Estimates, from a fitted model

Each compound, then its ML-estimated band gap [eV]
Ba$_2$Tb$_2$TeS$_7$ = 2.08
Gd2Br2C = 0.46
Ag$_{0.6}$Li$_{0.4}$Br (silver lithium bromide) = 3.19
InP$_{0.8}$Sb$_{0.2}$ = 0.91
AsOBr = 3.47
K$_2$TlVS$_4$ (potassium thallium vanadium sulfide) = 1.96
K$_2$TiAg$_2$S$_4$ (potassium titanium silver sulfide) = 2.29
Al$_{0.8}$Ga$_{0.2}$Sb$_{0.441}$As$_{0.559}$ = 1.53